Sc2TeO6 (scandium tellurate) (space group P42/mnm)
functional: ML-DFT (r2SCAN)
ε(0): 15

Be3Mo2N4 (space group P-6m2)
functional: ML-DFT (r2SCAN)
G-modulus: 190 GPa

Na2AlInGe4Te10 (space group I-4)
functional: ML-r2SCAN and r2SCAN+rVV10
ε(0): 12

a-Si12Sb15Te42Se31 (at.%)
functional: ML-r2SCAN+rVV10
remark: a learned potential made the glass
density: 4.9 g/cm^3